Approximate values from a learned model for known or invented materials:

Within ML-r2SCAN with HSE06's shift, amorphous Se55B45 oxynitride with 40% N (remark: a learned potential made the glass; this method failed a lab check) is found to have a predicted optical gap E_opt from Tauc extrapolation of 3.23 eV.